Machine-learning estimates, not calculations

beta-gallium(III) oxide, (Li(i) + In(Ga)) complex / ML-hybrid DFT (HSE06) / pairing energy (positive = bound) for Fermi level in the middle of the gap: 0.03 eV
monoclinic hafnia (P2_1/c), (K(i) + Al(Hf)) complex / ML-estimated hybrid DFT (HSE06) (remark: shallow levels aren't counted) / (+/0) level's depth below the conduction band minimum: 5.07 eV